Estimated by a model fitted to DFT

{"formula": "W(110) on GeO2(100) (rutile structure)", "xc": "ML-estimated r²SCAN+rVV10", "remark": "this method failed a lab check: a work of adhesion's change between two substrates", "interfacial cleavage energy [J m-2]": 2.82}